Machine-learning estimates, not calculations

* PrMg2 (100) [Fd-3m] on top of Hf (10-10) [P63/mmc]: estimated r2SCAN+rVV10 work of separation 2.54 J/m²
* Cr5B3 (001) [I4/mcm] on top of ZrC (100) [Fm-3m]: estimated r2SCAN+rVV10 work of separation 4.52 J/m²